Properties predicted by machine learning for real and hypothetical materials (not calculations):

We ran ML-r²SCAN shifted to the HSE06 gap on tetragonal Li2TlTaO4 (lithium thallium tantalum oxide) in I-42m and found that its α at 589 nm (direct transitions only) is 0 per μm.